All results below come from a machine-learned surrogate that estimates what the named method would give; none is a calculation or measurement. Some random noise has been added.

Estimated attachment energy (one extra neutral interstitial joining a neutral cluster, positive if bound) for the Ta interstitial trapped by a single In3V defect in Si (ML-predicted HSE06): 1.35 eV.
Using ML-predicted HSE06, we find that the capture energy (drop in energy on adding one neutral interstitial to the neutral cluster) for one C atom in an interstitial position bound to the NV cluster in silicon is 4.9 eV.
Note that the ML-predicted HSE06 trap binding energy (last interstitial only, all species neutral, positive if trapped) for C at an interstitial site held at the S3V cluster in Si (Fd-3m) is about 1.3 eV.
Method: ML-predicted HSE06; property: cluster binding energy (isolated neutral vacancy and dopants minus the neutral cluster); structure: a cluster of two P and two In substituted next to a vacancy in Si (Fd-3m); value: 6.4 eV.
For a dopant-vacancy complex of composition Te2BeV in germanium, the ML-predicted HSE06 overall cluster binding energy (all species neutral, positive when more stable than the fully separated parts) is about 5.2 eV.
Result for the TeAs3V cluster in Si, ML-predicted HSE06 level, total association energy (energy released when the vacancy and all dopants come together, all species neutral): 8.2 eV.
Turning to the B_i defect bound to the Mg2V cluster in germanium (remark: all defects neutral), the ML-predicted HSE06 incremental interstitial binding energy amounts to 2.94 eV.
For the 1NN complex of Cr at an interstitial site with the Fe-on-Si substitution in SiGe (F-43m), the neutral-pair binding energy (positive when the pair is more stable than its separate neutral parts) at the ML-predicted HSE06 level of theory is 2.2 eV.
As for the 1NN complex of interstitial Li with substitutional Zn on the Si site in SiGe, ordered as zinc blende (the real alloy is random), the binding energy (drop in energy from two distant neutral defects to one neutral pair) with ML-predicted HSE06 comes out at about 1.5 eV.
What does ML-predicted HSE06 give for the pairing energy (isolated neutral defects minus neutral pair, positive if bound) of the nearest-neighbour configuration of In on a host lattice site and substitutional Ni in silicon? 1.1 eV.
For reference, the ML-predicted HSE06 binding energy (energy released when two neutral defects form a neutral pair) for one Sn atom in place of a host Si atom as a nearest neighbour of the N_Si substitutional defect in Si is 0.84 eV.
Entry for a vacancy whose nearest neighbours include four Ga in Ge after capturing Ru at an interstitial site: ML-predicted HSE06 capture energy (drop in energy on adding one neutral interstitial to the neutral cluster) = about 2.5 eV.
